These calculated values have been blurred a little, so none is exact

| Formula | Symmetry | Case | Functional | Remark | Result |
|---|---|---|---|---|---|
| wurtzite AlN | - | Sc_Al-Sc_Al complex | approximate hybrid DFT (HSE06) | - | binding energy Eb for neutral defects (isolated defects minus complex) -0.02 eV |
| zinc blende AlAs | - | Au_i diffusion, +1 charge state | approximate DFT (r2SCAN) | - | E_mig for 3D diffusion 0.1 eV |
| monoclinic ZrO2 | - | Hf_Zr-Vac_O complex | approximate hybrid DFT (HSE06) | - | binding energy Eb for Hf_Zr⁰ + Vac_O⁻¹ → (Hf_Zr-Vac_O)⁻¹ (isolated defects minus complex) 0.08 eV |
| 2H-MoS2 | - | Cl_S-F_S complex | approximate hybrid DFT (HSE06) | Cl_S–F_S(+2) has its parts in two layers | transition level ε(+2/+1) measured from the VBM 0.14 eV |
| 2H-WS2 | P63/mmc | Cl_S-N_S complex | approximate hybrid DFT (HSE06) | - | binding energy Eb for Fermi level at the valence band maximum (isolated defects minus complex) 0.47 eV |
| 4H-SiC | - | C_Si-Vac_Si complex | approximate hybrid DFT (HSE06) | C_Si–v_Si can rearrange into a lower defect; v_Si can rearrange into a lower defect | binding energy Eb for C_Si⁰ + Vac_Si⁻¹ → (C_Si-Vac_Si)⁻¹ (isolated defects minus complex) 0.45 eV |
| bixbyite Sc2O3 | - | point defect Al_Sc | approximate hybrid DFT (HSE06) | - | transition level ε(+1/0) measured from the VBM -0.14 eV |
| 2H-WSe2 | - | Cl_Se-Vac_Se complex | approximate hybrid DFT (HSE06) | - | transition level ε(0/−1) measured from the VBM 1.03 eV |
| baddeleyite-type HfO2 | - | Ca_Hf-Si_Hf complex | approximate hybrid DFT (HSE06) | some electrons of Ca_Hf–Si_Hf(-3) may be the host's own; some electrons of Ca_Hf–Si_Hf(-4) may be the host's own; Ca_Hf–Si_Hf(-4) may not be converged | transition level ε(−3/−4) measured from the VBM 5.96 eV |
| c-BN | - | H_i-H_i complex | approximate hybrid DFT (HSE06) | - | binding energy Eb for H_i⁺¹ + H_i⁺¹ → (H_i-H_i)⁺² (isolated defects minus complex) -0.74 eV |
| wurtzite GaN | P63mc | Li on Ga's site next to Sc on Ga's site | approximate hybrid DFT (HSE06) | - | binding energy Eb for Li_Ga⁻¹ + Sc_Ga⁰ → (Li_Ga-Sc_Ga)⁻¹ (isolated defects minus complex) 0.15 eV |
| rutile SnO2 | P42/mnm | Ta_Sn-Vac_Sn complex | approximate hybrid DFT (HSE06) | the host may rearrange around Ta_Sn–v_Sn(0); Ta_Sn–v_Sn can rearrange into a lower defect; the host may rearrange around v_Sn(-1); v_Sn can rearrange into a lower defect | binding energy Eb for Ta_Sn⁺¹ + Vac_Sn⁻¹ → (Ta_Sn-Vac_Sn)⁰ (isolated defects minus complex) 2 eV |
| ZB GaAs | - | point defect Vac_As | approximate hybrid DFT (HSE06) | v_As can rearrange into a lower defect | transition level ε(+3/+1) measured from the VBM -0.29 eV |
| α-Ge | - | Sn_Ge-Vac_Ge complex | approximate hybrid DFT (HSE06) | - | transition level ε(−1/−2) measured from the VBM 0.19 eV |
| sapphire (Al2O3) | - | F_O-Vac_Al complex | approximate hybrid DFT (HSE06) | F_O–v_Al(+3) can rearrange into a lower defect; the host may rearrange around F_O–v_Al(+3); v_Al(+2) can rearrange into a lower defect; the host may rearrange around v_Al(+2); v_Al can rearrange into a lower defect | binding energy Eb for F_O⁺¹ + Vac_Al⁺² → (F_O-Vac_Al)⁺³ (isolated defects minus complex) 0.44 eV |
| zircon-type HfSiO4 | - | Al_Si-Al_Si complex | approximate hybrid DFT (HSE06) | - | binding energy Eb for Al_Si⁰ + Al_Si⁰ → (Al_Si-Al_Si)⁰ (isolated defects minus complex) 1.14 eV |